Surrogate-model predictions

t-ZrO2(001) covered by Y2C3(100) | estimated r2SCAN+rVV10 (remark: this method failed a lab check: work of separation) | work of separation per unit area: 1.83 J/m²
Sb2Se3(100) covered by NaInSe2(10-14) | estimated r2SCAN+rVV10 | work of separation per unit area: 0.28 J/m²